A fitted model's guesses for known or invented materials.

ML-r2SCAN shifted to the HSE06 gap gives Fr4Zn2HgRhF13 [P1, triclinic] an onset of direct absorption at 1 per μm of 3.74 eV.
ML-r²SCAN predicts that SrInTb3O7 [Cmm2, orthorhombic] has a largest harvesting figure of 2.58 GPa.
ML-r²SCAN gives Nb2CrGa3 [P4/mmm, tetragonal] a resistivity times mean free path of 16.8 ×10⁻¹⁶ Ω m².
ML-r2SCAN+U gives Cs3Li2UCl9 [P-3m1, trigonal] a distance to the next conduction band of its spin of 0.05 eV.
ML-r2SCAN, against HSE06's band edges predicts that Zn at an interstitial site (Zn(i)) in Cu2MgSiS4 [Pmn2_1, orthorhombic] has a defect's deepest level, from the nearer band edge of 1.32 eV.
ML-r²SCAN gives Zn3Cr4PtC2 [P6_3/mmc, hexagonal] a permittivity at 633 nm (ε1) of 1.0.
ML-DD-r2SCANH with spin-orbit coupling gives Be2Ge2AsP3 [C2, monoclinic] an excess of the least direct gap over the band gap by DD-r2SCANH of 0.420 eV.
ML-HSE gives Li6Ti2O7 [P-1, triclinic] a predicted least direct gap of 4.87 eV.
ML-r²SCAN predicts that W2MoN5 [P6_3/mmc, hexagonal] has a net moment of 0.000 μB/atom.
ML-r2SCAN+rVV10 shifted to the HSE06 gap predicts that Na2CeBr2Cl4 [C2/m, monoclinic] has a birefringence at 589 nm of 0.119.
ML-r²SCAN predicts that HoB8Ru2W2 [P4/mmm, tetragonal] has a mean interband ε2 from 800 to 2500 nm of 33.5.
ML-r2SCAN+U+rVV10 shifted to the HSE06 gap predicts that SnMn2Cl6 [P-31m, trigonal] has a predicted onset above band gap of 0.153 eV.
ML-r2SCAN shifted to the HSE06 gap+SOC predicts that K6La5Ta9Al3Ag9O42 [R-3m, rhombohedral] has a refractive index at 589 nm (across c) of 2.14.
ML-r²SCAN gives AcPdSbO6 [P-31c] a predicted gap slope with log volume of -2.47 eV.
ML-r2SCAN+rVV10 with HSE06 band edges predicts that hexagonal Si3N4(0001)/cubic PbS(111) has a conduction offset (film less substrate) of 4.37 eV.
ML-r2SCAN+rVV10 and PBEsol+U predicts that BiSb2P3Se12 [P-1, triclinic] has a strongest infrared line of 401 cm-1.
ML-r²SCAN gives WCr [Cmmm, orthorhombic] (remark: probably metallic, and in good metals electrons carry most of the heat) a minimum lattice thermal conductivity of 1.15 W/(m K).
ML-r²SCAN predicts that NPd2Au2 [C2/m, monoclinic] has a resistivity times mean free path along worst axis of 22.9 ×10⁻¹⁶ Ω m².
ML-r²SCAN predicts that Sr4Zr3Al6Cu15Pt2 [Pbam, orthorhombic] has a unscreened plasma energy of free electrons of 2.93 eV.
ML-r2SCAN+rVV10 shifted to the HSE06 gap predicts that Na2KSr2Cl7 [I4/mmm, tetragonal] has an onset of direct absorption at 10 per μm of 7.16 eV.
ML-r²SCAN predicts that BaCaSi [Pnma, orthorhombic] has a total infrared intensity of 2056 km/mol.
ML-r²SCAN predicts that ScNb5Cr3C8 [Amm2] has a largest spin moment within a sphere of 1.83 μB.
ML-r²SCAN gives Sr2RhHfO6 [Fm-3m] an interband ε2 (3 eV) of 1.03.
ML-r²SCAN predicts that Y3Co4Al12 [P4/mmm, tetragonal] has a resistivity times mean free path of 32.4 ×10⁻¹⁶ Ω m².